Neural-network predictions for possibly hypothetical materials (not first-principles results).

1. Sr5As4 (Cmce): ML-r2SCAN+rVV10 energy of formation -1.4 eV per atom